ML estimates (not first-principles results).

1. BaZrO3/Ba0.5Pb0.5ZrO3 on CaZr0.75Ti0.25O3(001): an ML model of a dielectric-dependent hybrid with spin–orbit coupling (remark: this method failed a lab check) valence-band offset (first layer minus the second layer) -0.98 eV
2. LaScO3/LaY0.5Al0.5O3, coherently strained to (001)-oriented BiInO3: an ML model of a dielectric-dependent hybrid with spin–orbit coupling (remark: this method failed a lab check) valence-band offset (first layer minus the second layer) 0.01 eV
3. NaSb0.5Ta0.5O3/SrTi0.75Hf0.25O3, coherently strained to (001)-oriented Sr0.5Ca0.5HfO3: an ML model of a dielectric-dependent hybrid with spin–orbit coupling (remark: this method failed a lab check) valence-band offset (first layer minus the second layer) -0.52 eV
4. NaTaO3/LaScO3, coherently strained to (001)-oriented Sr0.5Pb0.5Hf0.25Ti0.75O3: an ML model of a dielectric-dependent hybrid with spin–orbit coupling (remark: this method failed a lab check) valence-band offset (first layer minus the second layer) -0.18 eV